F6InRh (space group R-3, No. 148), (01-12) face
functional: ML-r²SCAN+U
filled surface-state position with respect to the VB maximum: 0.441 eV

Al2Se14SiY6 (space group P3, No. 143)
functional: ML-DFT-r2SCAN
normal-incidence reflectance below the band gap: 0.215

Au3GdO6 (space group P63/mmc, No. 194)
functional: ML-DFT-r2SCAN
vibrational free energy at 100 K: 58.0 meV per atom

CdO(100) (Fm-3m) covered by ZrTe(10-11) (P-6m2)
functional: ML-r²SCAN+rVV10 with HSE06 band edges
remark: this method failed a lab check
Schottky barrier height for holes: 2.09 eV

ZrO2-ended BaZrO3(001)/Ir(111) interface
functional: ML-r²SCAN+rVV10
separation between the metal and substrate slabs: 2.26 Å

Nb7Zn7Si2Ni15Ru (space group Pmm2)
functional: ML-DFT-r2SCAN
ε_2 at 2 eV excluding the intraband (Drude) term: 25.9

gallium trifluoride (space group Cmmm, No. 65)
functional: ML-DFT-r2SCAN
Debye sound velocity v_D: 3.77 km/s

GdIrLa4Pd3Th5 (space group Pmm2, No. 25)
functional: ML-DFT-r2SCAN
ε_2 at 3 eV excluding the intraband (Drude) term: 10.4

As2Cu2MgO8 (space group P312, No. 149)
functional: ML-r²SCAN and HSE06
largest energy harvesting figure of merit e_31,f²/ε: 0.62 GPa

W9YZr2 (space group P4/mmm, No. 123)
functional: ML-DFT-r2SCAN
reflectance at 550 nm: 55.8 %

Ba2Ni3Sn9 (space group Cmcm)
functional: ML-DFT-r2SCAN
ρλ figure of merit along the worst transport axis: 40.9 ×10⁻¹⁶ Ω m²

AlCl3 (space group R-3c)
functional: ML-DFT-r2SCAN
total intensity of the IR-active modes: 1210 km/mol

Au3CePt2 (space group Imm2, No. 44)
functional: ML-DFT-r2SCAN
reflectance at 450 nm: 55.1 %

K7La2RbRh7 (space group R3m, No. 160)
functional: ML-DFT-r2SCAN
magnetic moment: 0.004 μB/atom

a-Hf-Sc-O-N (cation ratio Hf:Sc = 69:31, N/(N+O) = 0.5)
functional: ML-r²SCAN+rVV10
remark: a learned potential made the glass
average cation CN: 5.71

C14H12N2O4SCu (space group P-1, No. 2)
functional: ML-DFT-r2SCAN
r²SCAN energy gap without spin-orbit interaction: 1.74 eV